formula & symmetry & theory & Poisson ratio \\
\hline
layered perovskite Nd$_2$Ti$_2$O$_7$ & - & ML-DFT-r2SCAN & 0.28 \\
Sn$_3$S & R32 & ML-DFT-r2SCAN & 0.30 \\
SbTa$_2$B$_2$ & C2/c & ML-DFT-r2SCAN & 0.27 \\
C22H24Pb2N10O12Po2 & P-1 & ML-r2SCAN+rVV10 & 0.32 \\
Ga8Sb7N & F-43m & ML-DFT-r2SCAN & 0.28 \\
PdTh2 & C2/m & ML-DFT-r2SCAN & 0.36 \\
Y$_2$Al$_3$ & C2/m & ML-DFT-r2SCAN & 0.22 \\
Ba$_2$Sr$_3$Li$_5$Pd$_2$Rh$_3$ & P$\bar{6}$m2 & ML-DFT-r2SCAN & 0.31 \\
MnInTeO$_6$ & P$\bar{3}$1m & ML-r2SCAN+U & 0.31 \\
Mg$_5$Ru$_6$Si & P2/m & ML-DFT-r2SCAN & 0.29 \\
Pr$_2$Zn$_5$Sn & Cmcm & ML-DFT-r2SCAN & 0.23 \\
BiPd$_4$Ag$_6$ & P$\bar{6}$m2 & ML-DFT-r2SCAN & 0.39 \\